Neural-network predictions for possibly hypothetical materials (not calculations):

ML-r2SCAN+rVV10 run on CuIn2S4 in P-3m1 finished: predicted VBM–CBM gap = 0.0 eV